## V3CrSe8 (R-3m)
ML-r²SCAN+rVV10 results
shear modulus G: 18.2 GPa

## ScAl3 (Pm-3m), (110) surface
ML-r²SCAN results
work function Φ: 4.01 eV